Estimates for ideal, clean interfaces

δ-NbN(100) grown on KI(100) by ML-estimated r2SCAN+rVV10 (remark: this method failed a lab check: work of separation) -> interfacial work of separation 0.36 J m⁻²